{"compound": "K4 O4 Ti1", "space_group": "P-1", "method": "ML-r2SCAN shifted to the HSE06 gap", "predicted absorption threshold measured from the band-gap energy [eV]": 0.642}
{"compound": "Sr2BiSbO6", "space_group": "Fm-3m", "method": "ML-r2SCAN shifted to the HSE06 gap", "predicted absorption threshold measured from the band-gap energy [eV]": 1.239}
{"compound": "As2 Cs2 Hg1 Rb2", "space_group": "R-3m", "method": "ML-r2SCAN+rVV10 shifted to the HSE06 gap", "predicted absorption threshold measured from the band-gap energy [eV]": 0.799}
{"compound": "Co1 Se5 Th2", "space_group": "C2/c", "method": "ML-r2SCAN shifted to the HSE06 gap", "predicted absorption threshold measured from the band-gap energy [eV]": 0.188}
{"compound": "Bi1 Ca1 Cl6 Cs1", "space_group": "C2/c", "method": "ML-r2SCAN+U+rVV10 shifted to the HSE06 gap", "predicted absorption threshold measured from the band-gap energy [eV]": 0.032}
{"compound": "MgBe4Se5", "space_group": "R3m", "method": "ML-r2SCAN+rVV10 shifted to the HSE06 gap", "predicted absorption threshold measured from the band-gap energy [eV]": 1.060}
{"compound": "As1 Cr1 F1 O4", "space_group": "P-1", "method": "ML-r2SCAN+U shifted to the HSE06 gap", "predicted absorption threshold measured from the band-gap energy [eV]": 0.078}
{"compound": "Hf1 Li2 N3 Sc1", "space_group": "R3m", "method": "ML-r2SCAN shifted to the HSE06 gap", "predicted absorption threshold measured from the band-gap energy [eV]": 0.872}
{"compound": "sodium trifluorozincate", "space_group": "P21", "method": "ML-r2SCAN shifted to the HSE06 gap", "predicted absorption threshold measured from the band-gap energy [eV]": 0.974}
{"compound": "Ba6 P14 Rb12 Sn3", "space_group": "P42/mmc", "method": "ML-r2SCAN+rVV10 shifted to the HSE06 gap", "predicted absorption threshold measured from the band-gap energy [eV]": 0.251}
{"compound": "Cs4 S5 Y2", "space_group": "P-1", "method": "ML-r2SCAN+rVV10 shifted to the HSE06 gap", "predicted absorption threshold measured from the band-gap energy [eV]": 0.262}
{"compound": "Cl14 In2 Na7 Np1", "space_group": "P-1", "method": "ML-r2SCAN+rVV10 shifted to the HSE06 gap", "predicted absorption threshold measured from the band-gap energy [eV]": 0.377}
{"compound": "Ce1 H4 N12 Pu3 Th4", "space_group": "I4/m", "method": "ML-r2SCAN shifted to the HSE06 gap", "predicted absorption threshold measured from the band-gap energy [eV]": 0.132}
{"compound": "Be1 Br4 Ca1", "space_group": "P-42c", "method": "ML-r2SCAN+rVV10 shifted to the HSE06 gap", "predicted absorption threshold measured from the band-gap energy [eV]": 0.141}
{"compound": "Ag1 Pa1 S3 Tl1", "space_group": "Cmcm", "method": "ML-r2SCAN shifted to the HSE06 gap", "predicted absorption threshold measured from the band-gap energy [eV]": 0.087}
{"compound": "In1 P2 S7 Tl2", "space_group": "C2/m", "method": "ML-r2SCAN+rVV10 shifted to the HSE06 gap", "predicted absorption threshold measured from the band-gap energy [eV]": 0.323}
{"compound": "Np1 S12 Si4", "space_group": "I41/a", "method": "ML-r2SCAN shifted to the HSE06 gap", "predicted absorption threshold measured from the band-gap energy [eV]": 0.076}
{"compound": "aluminum orthotantalate", "space_group": "C2/m", "method": "ML-r2SCAN shifted to the HSE06 gap", "predicted absorption threshold measured from the band-gap energy [eV]": 0.260}
{"compound": "AgH29C30S5N6", "space_group": "P-62m", "method": "ML-r2SCAN+rVV10 shifted to the HSE06 gap", "predicted absorption threshold measured from the band-gap energy [eV]": 0.111}
{"compound": "Au1 La1 O3", "space_group": "P4mm", "method": "ML-r2SCAN+U shifted to the HSE06 gap", "predicted absorption threshold measured from the band-gap energy [eV]": 0.598}
{"compound": "Pb1 S3 Ti1", "space_group": "Pnma", "method": "ML-r2SCAN+rVV10 shifted to the HSE06 gap", "predicted absorption threshold measured from the band-gap energy [eV]": 0.194}
{"compound": "B1 Bi1 Ga2 O6", "space_group": "P42nm", "method": "ML-r2SCAN shifted to the HSE06 gap", "predicted absorption threshold measured from the band-gap energy [eV]": 0.414}
{"compound": "Bi1 La1 Rb4 S4 Sc2 Se6", "space_group": "P-1", "method": "ML-r2SCAN+rVV10 shifted to the HSE06 gap", "predicted absorption threshold measured from the band-gap energy [eV]": 0.484}
{"compound": "Ba2 O6 Se1 Zn1", "space_group": "C2/m", "method": "ML-r2SCAN shifted to the HSE06 gap", "predicted absorption threshold measured from the band-gap energy [eV]": 0.552}
{"compound": "ZnCdRu2Cl6F6", "space_group": "P-1", "method": "ML-r2SCAN+rVV10 shifted to the HSE06 gap", "predicted absorption threshold measured from the band-gap energy [eV]": 0.062}
{"compound": "Ca1 Mg14 Ni1 O16", "space_group": "P4/mmm", "method": "ML-r2SCAN+U shifted to the HSE06 gap", "predicted absorption threshold measured from the band-gap energy [eV]": 0.199}
{"compound": "Na2 O6 Si2 Zn1", "space_group": "Fdd2", "method": "ML-r2SCAN shifted to the HSE06 gap", "predicted absorption threshold measured from the band-gap energy [eV]": 0.410}
{"compound": "Ca8 Ge15 O40 Pt1", "space_group": "Cm", "method": "ML-r2SCAN shifted to the HSE06 gap", "predicted absorption threshold measured from the band-gap energy [eV]": 0.565}
{"compound": "Sb2Te3", "space_group": "Pnma", "method": "ML-r2SCAN shifted to the HSE06 gap with spin–orbit coupling", "predicted absorption threshold measured from the band-gap energy [eV]": 0.108}
{"compound": "C2 Fe1 O8 Pa1", "space_group": "I-4m2", "method": "ML-r2SCAN+U shifted to the HSE06 gap", "predicted absorption threshold measured from the band-gap energy [eV]": 0.085}
{"compound": "RbBH3", "space_group": "C2/m", "method": "ML-r2SCAN shifted to the HSE06 gap", "predicted absorption threshold measured from the band-gap energy [eV]": 0.168}
{"compound": "Be7 O8 Zn1", "space_group": "Cmc21", "method": "ML-r2SCAN shifted to the HSE06 gap", "predicted absorption threshold measured from the band-gap energy [eV]": 0.102}